melt-quenched amorphous Ca$_{78}$Si$_{22}$
functional: ML-r2SCAN meta-GGA
remark: a learned potential made the glass
mass density ρ$_m$: 2.05 g/cc

glassy 55SnO$_2$–30GeO$_2$–15ZnO (mol%)
functional: ML-r2SCAN+rVV10
remark: a learned potential made the glass
mass density ρ$_m$: 5.82 g/cc

glassy Si$_{0.61}$Ti$_{0.39}$O$_{0.898}$N$_{0.735}$
functional: ML-r2SCAN+rVV10
remark: a learned potential made the glass
mass density ρ$_m$: 3.22 g/cc

glassy 66Bi$_2$O$_3$–34Ga$_2$O$_3$ (mol%)
functional: ML-r2SCAN+rVV10
remark: a learned potential made the glass
mass density ρ$_m$: 7.50 g/cc

glassy 29.9In$_2$O$_3$–36.4GeO$_2$–33.8SnO$_2$ (mol%)
functional: ML-r2SCAN+rVV10
remark: a learned potential made the glass
mass density ρ$_m$: 6.16 g/cc

glassy Zr$_{37}$P$_{26}$Ga$_{21}$Ge$_{16}$
functional: ML-r2SCAN meta-GGA
remark: a learned potential made the glass
mass density ρ$_m$: 5.90 g/cc

amorphous Co78Ta22
functional: ML-r2SCAN meta-GGA
remark: a learned potential made the glass
mass density ρ$_m$: 11.58 g/cc

glassy Zr$_{0.82}$Si$_{0.18}$O$_{1.021}$N$_{0.653}$
functional: ML-r2SCAN+rVV10
remark: a learned potential made the glass
mass density ρ$_m$: 5.16 g/cc

amorphous Si62Te38 oxynitride with 18% N
functional: ML-r2SCAN+rVV10
remark: a learned potential made the glass
mass density ρ$_m$: 3.76 g/cc

glassy Ga$_{31}$As$_{22}$Se$_{47}$
functional: ML-r2SCAN+rVV10
remark: a learned potential made the glass
mass density ρ$_m$: 4.75 g/cc

amorphous Co60Ga30Zr10
functional: ML-r2SCAN meta-GGA
remark: a learned potential made the glass
mass density ρ$_m$: 8.37 g/cc

amorphous Ni86Zr10B4
functional: ML-r2SCAN meta-GGA
remark: a learned potential made the glass
mass density ρ$_m$: 8.68 g/cc

amorphous Y49Hf46Zr5 oxide
functional: ML-r2SCAN+rVV10
remark: a learned potential made the glass
mass density ρ$_m$: 7.21 g/cc

amorphous Al67La20Si13 oxide
functional: ML-r2SCAN+rVV10
remark: a learned potential made the glass
mass density ρ$_m$: 3.85 g/cc

glassy 83Nb$_2$O$_5$–17B$_2$O$_3$ (mol%)
functional: ML-r2SCAN+rVV10
remark: a learned potential made the glass
mass density ρ$_m$: 3.88 g/cc

glassy 63.6SiO$_2$–13.6B$_2$O$_3$–22.7ZrO$_2$ (mol%)
functional: ML-r2SCAN+rVV10
remark: a learned potential made the glass
mass density ρ$_m$: 2.73 g/cc

glassy Ge$_{60}$As$_{20}$Sb$_4$Te$_{16}$
functional: ML-r2SCAN+rVV10
remark: a learned potential made the glass
mass density ρ$_m$: 5.34 g/cc

glassy 46.2SnO$_2$–18.3Ga$_2$O$_3$–35.5ZnO (mol%)
functional: ML-r2SCAN+rVV10
remark: a learned potential made the glass
mass density ρ$_m$: 6.01 g/cc

glassy 84SiO$_2$–6.4P$_2$O$_5$–9.6HfO$_2$ (mol%)
functional: ML-r2SCAN+rVV10
remark: a learned potential made the glass
mass density ρ$_m$: 2.73 g/cc

glassy Sb$_{20}$Ge$_{11}$In$_{53}$Se$_{16}$
functional: ML-r2SCAN+rVV10
remark: a learned potential made the glass
mass density ρ$_m$: 6.25 g/cc

glassy Te$_{35}$Sb$_{21}$Se$_{44}$
functional: ML-r2SCAN+rVV10
remark: a learned potential made the glass
mass density ρ$_m$: 5.36 g/cc

amorphous Ti48Te25Fe20Nb7 oxide
functional: ML-r2SCAN+rVV10
remark: a learned potential made the glass
mass density ρ$_m$: 4.60 g/cc

glassy Pb$_7$Si$_4$Te$_{54}$Se$_{35}$
functional: ML-r2SCAN+rVV10
remark: a learned potential made the glass
mass density ρ$_m$: 5.35 g/cc

glassy Mg$_{0.34}$Si$_{0.32}$Zn$_{0.23}$Sr$_{0.11}$O$_{0.606}$N$_{0.476}$
functional: ML-r2SCAN+rVV10
remark: a learned potential made the glass
mass density ρ$_m$: 3.62 g/cc